These calculated values have been blurred a little, so none is exact.

With exchange and correlation described by approximate HSE06 + SOC, the conduction band offset ΔE$_c$ (positive if lower in Si$_{0.75}$Ge$_{0.25}$) for Si0.75Ge0.25/Si on Si0.875Ge0.125(001) is -0.05 eV.
For a complex of a S substitutional on O and an interstitial Li atom in α-quartz SiO$_2$ (remark: the host may rearrange around S_O–Li_i(0); the host may rearrange around S_O–Li_i(-1)), the metastable acceptor level (0/−) above E$_v$ expected from approximate r²SCAN is 4.89 eV.
Using approximate r²SCAN, we find that the minimum energy found with respect to the nearest pair for charge -1 and defect–defect distance 4.49 Å for a complex of a C substitutional on O and a Nb substitutional on Hf in monoclinic HfO$_2$ (P2$_1$/c) is 1.07 eV.
The approximate r²SCAN value of the segregation energy normalized by the number of defects for a (10-13) grain boundary in Ru with S substituted at both the large- and small-volume sites is about -1.57 eV.
Using approximate r2SCAN+rVV10 with HSE06 band edges, we find that the conduction band offset ΔE$_c$ (positive if lower in GeSe) for a Mo$_x$W$_{1-x}$S$_2$ (x = 0.5)/GeSe van der Waals heterostructure is -0.75 eV.
Based on approximate r2SCAN (Ansatz, on a learned potential's structure, mesh ang: 32), the segregation energy normalized by the number of defects for a (10-15) grain boundary in ruthenium with carbon filling interstices 1 and 3 and oxygen replacing the host atom at the crowded site is estimated at about -1.3 eV.
Next is a CaO$_2$(001)/GeS(100) stack, where approximate r2SCAN+rVV10 with HSE06 band edges puts the valence band offset ΔE$_v$ (positive if lower in GeS) at about -0.5 eV.
If approximate HSE06 + SOC is used for the Si$_{1-x}$Ge$_x$ (x = 0.1875)/Si$_{1-x}$Ge$_x$ (x = 0.4375) heterojunction (substrate: Si(110)), the resulting valence band offset ΔE$_v$ (positive if lower in Si$_{0.5625}$Ge$_{0.4375}$) is -0.4 eV.
Entry for a complex of a F substitutional on O and a N substitutional on O in monoclinic HfZrO$_4$ (Pc, ordered alloy structure): approximate r²SCAN association energy (isolated defects minus complex) for F$_{\mathrm{O}}^{•}$ + N$_{\mathrm{O}}$′ -> (F$_{\mathrm{O}}$-N$_{\mathrm{O}}$)$^{×}$ = -0.08 eV.
The table lists the approximate r²SCAN E(solute at interface) − E(solute in bulk Si$_{0.5}$Ge$_{0.5}$) for the Si$_{0.5}$Ge$_{0.5}$/Si(001) heterojunction with Cl incorporated interstitially at the interface (incorporated dose: 1.69x10^14 at/cm2) (remark: the alloy is an ordered stand-in) as about -0.05 eV.
With the approximate r²SCAN functional, the upper-bound estimate of the three-dimensional migration energy barrier for Zn migration by the interstitial mechanism in SiC (P63mc, 4H, charge +2) works out to 1.8 eV.
In the case of a solid solution of technetium in molybdenum at a temperature of 400 K, the grain boundary segregation energy for the lowest-energy site from approximate r²SCAN is about -0.3 eV.
Approximate HSE06 + SOC | the Hg$_x$Zn$_{1-x}$Se (x = 0.5625)/Hg$_x$Mg$_{1-x}$S (x = 0.6875) heterojunction (substrate: InP(001)) | valence band offset ΔE$_v$ (positive if lower in Hg$_{0.6875}$Mg$_{0.3125}$S) | 0.60 eV
For the metastable double acceptor level (−/2−) above E$_v$ for O vacancy in α-Al2O3 (R-3c), the approximate r²SCAN value is about 6.88 eV.
Approximate HSE puts the association energy (isolated defects minus complex) for neutral defects for a complex of a Sr substitutional on Zr and a Sr substitutional on Zr in m-ZrO$_2$ (remark: the host may rearrange around Sr_Zr–Sr_Zr(0); the host may rearrange around Sr_Zr(0)) at 0.8 eV.
For the As-on-N substitutional defect at the interface of Al$_{0.25}$Ga$_{0.75}$N on (0001)-oriented GaN (incorporated dose: 0.71x10^14 at/cm2), the approximate r²SCAN band offset shift (Al$_{0.25}$Ga$_{0.75}$N − GaN) is -0.09 eV.
For the conduction band offset ΔE$_c$ (positive if lower in Bi$_2$Se$_3$) for LaOBr on Bi2Se3, the approximate r2SCAN+rVV10 with HSE06 band edges value is about 3.1 eV.
